Estimates, from a fitted model

For each compound: ML-estimated band gap energy [electron-volts]; ML-estimated static relative permittivity; ML-estimated temperature of fusion [K]; ML-estimated formation enthalpy [eV per atom]; ML-estimated Vickers hardness H_V [GPa]
Ca3.9Cd0.1OF6 | 8.67 8.5 1692 -4.01 2.82
La1.96Ba0.04O2S | 4.53 15.7 2307 -3.61 5.00
Ce2CoIrO6 | 0.60 19.4 1766 -2.50 9.2
CaCoSO | 1.68 11.8 1706 -1.85 3.65
Sr0.05Ca0.95O | 6.74 12.6 2816 -3.28 5.7
Zn0.8939Mg0.0571Cu0.0141S | 3.52 8.4 1703 -1.07 2.37
Pmn21 Li0.08Ag7.92SiS6 | 1.64 12.7 1107 -0.27 1.01
NaEuTlF4 | 2.75 9.7 969 -3.12 2.07
Tl4Hg3Sb2As8O20 | 2.69 13.7 793 -1.15 1.79
Hg2YAlTe5 | 1.00 18.9 1081 -0.70 1.43
KGaTe2 | 1.65 10.5 1040 -0.82 1.04
Ga0.97AsPd0.03 | 1.29 13.4 1393 -0.40 6.7
SrLi2GeSe4 | 2.54 11.2 1217 -1.28 2.22
In0.14Ga1.86HgSe4 | 1.91 12.6 1155 -0.61 2.07
Ba8Fe10Sc12O41 | 2.30 20.8 1922 -2.98 7.2
Rb2W3Se3O16 | 3.63 18.1 1020 -1.74 3.21
LiSmSnS4 | 2.26 13.7 1241 -1.43 2.51
Rb3Li4Bi0.03B6.97O14 | 5.67 5.9 1112 -2.57 3.71
OsMn0.7Ni0.3P6 (Im-3, No. 204) | 0.47 20.8 1496 -0.44 11.2
O0.02B0.98 | 1.79 9.4 2271 -0.17 37.7
Mg2Ge2SbP3 | 1.72 11.8 1092 -0.33 6.1
R-3m CsScSe2 | 2.39 13.5 1589 -1.84 1.97
As1.99Tl0.01Ca3 | 1.57 15.6 1801 -1.28 2.72
Pr3AsS5Br2 (Cc, No. 9) | 2.51 14.7 1300 -1.81 2.04